These calculated values have been blurred a little, so none is exact.

At the approximate r²SCAN+rVV10 with HSE06 band edges level, the hole barrier from the lower sheet into the upper for a vertical tungsten ditelluride/titanium nitride bromide heterostructure of monolayers (remark: unreliable, as it has next to no gap; this method failed a lab check: barrier for holes) is -0.96 eV.
If approximate r²SCAN+rVV10 with HSE06 band edges is used for BiOBr on MgAl2Se4 (remark: this method failed a lab check: barrier for holes), the resulting hole barrier from the lower sheet into the upper is 2.5 eV.
With exchange and correlation described by approximate r²SCAN+rVV10 with HSE06 band edges, the hole barrier from the lower sheet into the upper for MoSe2 on BiTeBr (remark: this method failed a lab check: barrier for holes) is -1.10 eV.
For the hole barrier from the lower sheet into the upper of a vertical WTeSe/hafnium disulfide heterostructure of monolayers (remark: this method failed a lab check: barrier for holes), approximate r²SCAN+rVV10 with HSE06 band edges yields about -1.21 eV.
The approximate r²SCAN+rVV10 with HSE06 band edges functional places the hole barrier from the lower sheet into the upper for a vertical tungsten sulfoselenide/phosphorene heterostructure of monolayers (remark: this method failed a lab check: barrier for holes) at 0.23 eV.
Next is a vertical molybdenum disulfide/palladium diselenide heterostructure of monolayers (remark: this method failed a lab check: barrier for holes), where approximate r²SCAN+rVV10 with HSE06 band edges puts the hole barrier from the lower sheet into the upper at -0.10 eV.
The short answer is that the approximate r²SCAN+rVV10 with HSE06 band edges hole barrier from the lower sheet into the upper for a vertical MoTeS/MoxW1−xTe2 (x = 0.75) heterostructure of monolayers (remark: this method failed a lab check: barrier for holes) is 0.81 eV.
Approximate r²SCAN+rVV10 with HSE06 band edges puts the hole barrier from the lower sheet into the upper for a vertical phosphorene/magnesium thioaluminate heterostructure of monolayers (remark: this method failed a lab check: barrier for holes) at -0.40 eV.
Approximate r²SCAN+rVV10 with HSE06 band edges puts the hole barrier from the lower sheet into the upper for a vertical molybdenum sulfide selenide/tungsten sulfoselenide heterostructure of monolayers (remark: this method failed a lab check: barrier for holes) at 0.87 eV.
Result for a vertical tellurium dioxide/BiITe heterostructure of monolayers (remark: this method failed a lab check: barrier for holes), approximate r²SCAN+rVV10 with HSE06 band edges level, hole barrier from the lower sheet into the upper: 0.90 eV.
